Neural-network predictions for materials that may not exist:

Within ML-DFT-r2SCAN, orthorhombic Mn₁₃C₅N₂ (space group Pnnm) is found to have a formation energy per atom of -0.1 eV atom⁻¹.